Estimated by a model fitted to DFT

Q: What does ML-estimated r2SCAN+rVV10 give for Ta (110) on a Hf5Al3N (0001) substrate?
A: The work of separation is 4.23 J/m².

Q: What does ML-estimated r2SCAN+rVV10 give for Ti-terminated Ti3AlC2 (0001) covered by Pt (111) (remark: this method has passed no lab check, and failed one on pairs that react)?
A: The work of separation is 6.14 J/m².